Estimates, from a fitted model

ML-estimated band gap [eV]
Ru3Gd2Rb2O10, 0.64
Al2BaSiS6, 4.05
Cs0.98Tl0.02EuCl3, 2.92
AlRbS2, 4.57
Cs2TeS3, 2.40
CuAsP2Se6, 1.55
Ba2As0.9Sb1.1Se5, 1.34
Ag2Se0.94O0.06, 0.41
Be3Al2Ge6S17.82Se0.18, 3.31
Er2Ti1.84Zr0.16O7, 3.64
BaEuO3, 3.14
K3La0.85Ca0.15Cl6, 6.38
SnAg2GeS4, 1.93
Ba7Sc6V2O19, 2.52
Ho0.9Lu0.1O4V, 3.75
Ba2GeSe2S2, 2.67